These calculated values have been blurred a little, so none is exact

{"formula": "monoclinic ZrO2", "sg": "P21/c", "case": "Cl substituting for O in the first coordination shell of a single F interstitial", "xc": "approximate HSE06", "transition level above valence band (+2/0) [eV]": 1.35}
{"formula": "silicon", "case": "Pt_Si substitution next to interstitial silicon", "xc": "approximate HSE06", "remark": "Pt_Si–Si_i(+1) has rearranged away from the named sites; Pt_Si–Si_i(0) has rearranged away from the named sites", "ε(+1/0) above the valence band maximum [eV]": 0.12}
{"formula": "wurtzite GaN", "sg": "P63mc", "case": "first-neighbour pair formed by the Cd-on-Ga substitution and the Be_Ga substitutional defect", "xc": "approximate HSE06", "E(-1/-2) − E_VBM [eV]": 0.59}
{"formula": "monoclinic HfO2", "case": "Mg-on-Hf substitution next to substitutional Zr on the Hf site", "xc": "approximate HSE06", "transition level above valence band (0/-2) [eV]": 0.75}